Estimated by a model fitted to DFT

Ni(001) coating on SrVO3(110) by ML-estimated r²SCAN+rVV10 (remark: this method has passed no lab check, and failed one on pairs that react) → work of separation W_sep 1.81 J/m²
Pnma NdGaO3(100) on R3c BiAlO3(11-20) by ML-estimated r²SCAN+rVV10 → work of separation W_sep 3.15 J/m²
cubic SrF2(111)/rhombohedral Ba3P2O8(0001) interface by ML-estimated r²SCAN+rVV10 → work of separation W_sep 0.34 J/m²
cubic TaN(100)/cubic NiAl(110) interface by ML-estimated r²SCAN+rVV10 → work of separation W_sep 2.46 J/m²
Cd(0001) coating on V2C(110) by ML-estimated r²SCAN+rVV10 (remark: this method has passed no lab check, and failed one on pairs that react) → work of separation W_sep 2.27 J/m²
P3121 IrGe4(10-10) on Pmmn Ag3Sn(100) by ML-estimated r²SCAN+rVV10 → work of separation W_sep 1.63 J/m²
La(001) coating on Mo-ended Mo3Si(001) by ML-estimated r²SCAN+rVV10 (remark: this method has passed no lab check, and failed one on pairs that react) → work of separation W_sep 2.97 J/m²
cubic Nb(100)/cubic PtSn2(111) interface by ML-estimated r²SCAN+rVV10 → work of separation W_sep 2.49 J/m²
hexagonal Zr(10-11)/cubic InTe(110) interface by ML-estimated r²SCAN+rVV10 → work of separation W_sep 2.41 J/m²
P63/mmc Cd(10-11) on Fm-3m SnF3(111) by ML-estimated r²SCAN+rVV10 (remark: this method failed a lab check: work of separation) → work of separation W_sep 0.5 J/m²
rhombohedral Cs2O(0001)/rhombohedral RbLuSe2(0001) interface by ML-estimated r²SCAN+rVV10 → work of separation W_sep 0.15 J/m²
Co(0001) coating on MgCO3(10−14) by ML-estimated r²SCAN+rVV10 (remark: this method failed a lab check: a work of adhesion's change between two substrates) → work of separation W_sep 0.52 J/m²
hexagonal Ru(0001)/cubic NbN(100) interface by ML-estimated r²SCAN+rVV10 → work of separation W_sep 3.59 J/m²
trigonal SrMg2As2(0001)/hexagonal WSe2(0001) interface by ML-estimated r²SCAN+rVV10 → work of separation W_sep 0.42 J/m²
hexagonal Hf(0001)/orthorhombic Ga(111) interface by ML-estimated r²SCAN+rVV10 → work of separation W_sep 3.3 J/m²
rhombohedral PtTe(0001)/cubic YZn(110) interface by ML-estimated r²SCAN+rVV10 → work of separation W_sep 1.91 J/m²
cubic TiTc(111)/cubic Ir(111) interface by ML-estimated r²SCAN+rVV10 → work of separation W_sep 5.13 J/m²
orthorhombic BaCu2Se2(001)/rhombohedral GaF3(0001) interface by ML-estimated r²SCAN+rVV10 → work of separation W_sep 1.2 J/m²
cubic NdB6(111)/monoclinic TaSb2(001) interface by ML-estimated r²SCAN+rVV10 → work of separation W_sep 2.22 J/m²
orthorhombic YSi(001)/cubic ErMg(100) interface by ML-estimated r²SCAN+rVV10 → work of separation W_sep 2.06 J/m²
Ba(110) coating on W5Si3(101) by ML-estimated r²SCAN+rVV10 (remark: this method has passed no lab check, and failed one on pairs that react) → work of separation W_sep 2.11 J/m²
cubic Mo(110)/cubic K2SnCl6(110) interface by ML-estimated r²SCAN+rVV10 (remark: this method failed a lab check: work of separation) → work of separation W_sep 1.54 J/m²
Cmcm TiSi2(010) on C2/m Sb2AsS2(20-1) by ML-estimated r²SCAN+rVV10 (remark: this method failed a lab check: work of separation) → work of separation W_sep 1.44 J/m²
cubic Ba3SnO(100)/hexagonal TaB2(0001) interface by ML-estimated r²SCAN+rVV10 → work of separation W_sep 2.36 J/m²